Estimates from a network trained on simulations for possibly hypothetical materials (not calculations):

When non-crystalline TiScZrOx (Ti:Sc:Zr = 84:12:4) is calculated with ML-r²SCAN+rVV10 (remark: a learned potential made the glass), the E_form is -3.37 eV atom⁻¹.
We ran ML-r²SCAN+rVV10 on a film of cubic CdSe(110) on bcc Nb(110) (remark: this method failed a lab check) and found that its work of interfacial separation is 2.33 J m-2.
When non-crystalline In–Sb–Te–Se (11 at.% In, 57 at.% Sb, 23 at.% Te and 9 at.% Se) is calculated with ML-r²SCAN+rVV10 (remark: a learned potential made the glass), the Young's modulus is 28.8 GPa.
We ran ML-DFT-r2SCAN on scandium lanthanum nitride (ScLa₄N₅) in Pnnm and found that its predicted E_g is 0.34 eV.